Properties predicted by machine learning for real and hypothetical materials.

According to ML-DFT (r2SCAN), Sc2TiFe3 (R-3m) has a B0 of 101 GPa.
At the ML-r2SCAN+rVV10 with HSE06 band edges level, LaSb(100) [Fm-3m]/BN(110) [F-43m] (remark: this method failed a lab check) shows a φBn of 2.05 eV.
According to ML-RPBE, the (001) surface of NaPt9Zn3 (C2/m) has an energy of hydrogen adsorption with the revised Perdew–Burke–Ernzerhof (RPBE) functional of -0.46 eV.
According to ML-r2SCAN+rVV10, amorphous Ge7As15Te56Si22 (remark: a learned potential made the glass) has a Young's modulus (Y) of 19.2 GPa.
According to ML-DFT (r2SCAN), Ba4H14Mg3 (P-62m) has a high-frequency relative permittivity of 4.05.
According to ML-r2SCAN+U and HSE06, h-lutetium manganite (P63cm) has a static k value of 14.2.
According to ML-r2SCAN+rVV10, CoGeH6 (R-3) has a G-modulus of 17.8 GPa.
According to ML-r2SCAN+rVV10, P-31m CaSb2O6(10-11) on P-3m1 ZrSe2(0001) (remark: this method failed a lab check) has an interfacial work of separation of 0.30 J/m^2.